Surrogate-model predictions

Crystal	Symmetry	Case	Theory	Remark	Result
wurtzite AlN	-	As_N-C_Al pair	estimated HSE06	shallow levels aren't counted	transition level above valence band (+4/+3) 0.25 eV
silicon	-	Bi_Si-H_Si complex	ML-estimated HSE06	-	binding energy of the 0 complex 1.08 eV
alpha-Al2O3	-	Re_Al substitutional defect adjacent to one Be atom in place of a host Al atom	ML-predicted HSE06	-	binding energy (positive if they attract) (Be_Al(-1) + Re_Al(0) → Be_Al–Re_Al(-1)) 0.25 eV
Nb	Im-3m	Ge migration by the vacancy mechanism, bcc, on Nb's site, paired with a vacancy of Nb	ML-predicted r2SCAN	-	migration barrier 0.98 eV
monoclinic HfO2	-	0 state of interstitial Re atoms	ML-HSE06	-	migration enthalpy 2.7 eV
SnO	P4/nmm	Ge interstitial in charge state +4, tetragonal	surrogate r2SCAN	-	rate-limiting migration barrier 1.14 eV
zinc-blende InP	-	Ag on In's site next to Ta on In's site	surrogate HSE06	shallow levels aren't counted	+1/0 thermodynamic level (from VBM) 0.11 eV
zinc-blende GaAs	-	complex of an As_Ga substitution and a Cd atom occupying a Ga site	ML-estimated HSE06	-	charge-neutral pair binding energy 1.19 eV
crystalline InGaZnO4, with Ga and Zn ordered in rows	-	H_i-Li_i complex	surrogate HSE06	-	binding energy (positive if they attract) (Fermi level at the valence band's top) -0.17 eV
wurtzite ZnO	-	extra Cr atom between lattice sites and P on the Zn sublattice on neighbouring sites	estimated HSE06	shallow levels aren't counted	ε(+4/+3) − E_V 0.78 eV
bixbyite In2O3	-	O-on-In substitution in the first coordination shell of a vacant O site	ML-HSE06	shallow levels aren't counted	E(+3/+2) − E_VBM 1.31 eV
4H-SiC	-	O_i defect directly beside interstitial Na	surrogate HSE06	-	binding energy of the pair in charge state -1 1.44 eV
zinc-blende ZnS	-	Ag substituting for Zn paired with a P_Zn substitution	estimated HSE06	-	defect-pair binding energy for Ag_Zn(-1) + P_Zn(+1) → Ag_Zn–P_Zn(0) 0.66 eV
BeO	P63mc	P interstitial [+1], wurtzite	ML-HSE06	-	diffusion barrier 1.64 eV
SiGe, ordered as zinc blende (the real alloy is random)	-	As at a site normally held by Si with W substituting for Ge as its nearest neighbour	ML-HSE06	-	energy lowering upon pairing, As_Si(+1) + W_Ge(0) → As_Si–W_Ge(+1) 0.54 eV
HfZrO4	Pc	nearest-neighbor pair of tantalum replacing a zirconium atom and a Ta_Hf substitution, an ordered alloy	ML-estimated HSE06	-	binding energy for all-neutral constituents 0.37 eV